Estimates, from a fitted model

% P1 Pt1: ML-estimated Debye temperature = 450 K

cubic Ni1.08Ge0.95Sn0.05 (P213) features an ML-estimated Debye temperature θ_D of 363 K.